These calculated values have been blurred a little, so none is exact

At the approximate HSE06 level, the S_N-Si_B complex in c-BN shows a transition level above valence band (+2/+1) of 4.33 eV.
At the approximate HSE06 level, a complex of Al substituting for Zr and Cl substituting for O in monoclinic ZrO2 [P21/c] (remark: the host may rearrange around Al_Zr–Cl_O(+4)) shows a ε(+4/0) − E_V of 0.63 eV.